Machine-learning estimates, not calculations

Compound  Symmetry  System  Method  Remark  Result
cubic diamond (C)  -  Cl_C-V_C complex  ML-predicted HSE06  shallow levels aren't counted  position of the -1/-2 level above the VBM 5.24 eV
alpha-Al2O3  R-3c  one Na atom in an interstitial position and the O vacancy on neighbouring sites  surrogate HSE06  shallow levels aren't counted  transition level above valence band (+1/0) 6.56 eV
beta-Si3N4  P63/m  Ga on Si's site next to Hf on Si's site  estimated HSE06  shallow levels aren't counted  thermodynamic -1/-2 level above the valence band 5.26 eV
rock-salt MgO  -  complex of the V_O defect and the Cu interstitial at nearest-neighbour separation  ML-predicted HSE06  shallow levels aren't counted  E(+3/+2) − E_VBM 1.72 eV
4H-SiC  -  interstitial beryllium beside a Te_C substitution  ML-predicted HSE06  shallow levels aren't counted  +1/0 ionization level above the VBM 2.37 eV
quartz-type GeO2  -  La substituting for Ge next to an interstitial H atom  estimated HSE06  shallow levels aren't counted  transition level for +2/+1 relative to the VBM 0.79 eV
crystalline InGaZnO4, with Ga and Zn ordered in rows  -  Re on the Ga site paired with Sb replacing a Ga atom  estimated HSE06  shallow levels aren't counted  position of the +2/+1 level above the VBM 2.9 eV
h-BN  P63/mmc  nearest-neighbour configuration of Fe on the B sublattice and C at a site normally held by B  ML-estimated HSE06  shallow levels aren't counted  0/-1 level relative to the VBM 4.73 eV
alpha-quartz SiO2  P3221  Li_i-O_i complex  estimated HSE06  shallow levels aren't counted  +1/0 thermodynamic level (from VBM) 2.7 eV
hexagonal La2O3  -  extra Ni atom between lattice sites and an interstitial H atom on neighbouring sites  ML-predicted HSE06  shallow levels aren't counted  -2/-3 ionization level above the VBM 5.14 eV
orthorhombic Si2N2O  -  1NN complex of an interstitial Co atom with Be substituting for Si  ML-predicted HSE06  shallow levels aren't counted  (+1/0) level measured from the valence band maximum 1.22 eV
fluorite CaF2  -  single Ge atom replacing Ca and one Cu atom in an interstitial position side by side  surrogate HSE06  shallow levels aren't counted  transition level above valence band (-2/-3) 8.57 eV
bixbyite In2O3  -  Be_In-V_In complex  surrogate HSE06  shallow levels aren't counted  position of the -1/-3 level above the VBM 2.51 eV
In0.5Ga0.5As, with In and Ga in alternate (001) planes (the real alloy is mostly random)  -  Ta-on-In substitution and Sn occupying one In site side by side  ML-predicted HSE06  shallow levels aren't counted  position of the +2/+1 level above the VBM 0.35 eV
wurtzite AlN  P63mc  C occupying one N site adjacent to one Re atom in place of a host Al atom  ML-estimated HSE06  shallow levels aren't counted  transition level above valence band (0/-1) 4.18 eV
monoclinic HfO2  P21/c  nearest-neighbour configuration of a single Sr atom replacing Hf and a single Fe atom replacing Hf  ML-predicted HSE06  shallow levels aren't counted  E(+2/+1) − E_VBM 0.19 eV
diamond-cubic Ge  Fd-3m  As on Ge's site next to interstitial Co  estimated HSE06  shallow levels aren't counted  transition level above valence band (+2/+1) 0.59 eV
rutile TiO2  P42/mnm  Se_O-V_O complex  ML-estimated HSE06  shallow levels aren't counted  ε(+2/0) above the valence band maximum 3.2 eV
zinc-blende CdTe  -  Ca_Cd-F_Te complex  ML-estimated HSE06  shallow levels aren't counted  +1/-1 thermodynamic level (from VBM) 1.43 eV
hafnon, HfSiO4  -  Al on Si's site next to a vacancy of Si  ML-predicted HSE06  shallow levels aren't counted  ε(0/-1) − E_V 1.22 eV
SiGe, ordered as zinc blende (the real alloy is random)  -  Mg on Si's site next to O on Ge's site  ML-predicted HSE06  shallow levels aren't counted  ε(-1/-2) − E_V 0.97 eV
wurtzite ZnO  -  As on Zn's site next to Na on Zn's site  estimated HSE06  shallow levels aren't counted  transition level above valence band (+2/+1) 1.65 eV
2H-MoS2  P63/mmc  Al atom occupying a Mo site paired with Mo on the S site  surrogate HSE06  shallow levels aren't counted  ε(+1/0) − E_V 0.1 eV
HfZrO4  Pc  1NN complex of the Se_O substitutional defect with substitutional W on the Hf site, an ordered alloy  ML-HSE06  shallow levels aren't counted  transition level above valence band (+4/+2) 1.37 eV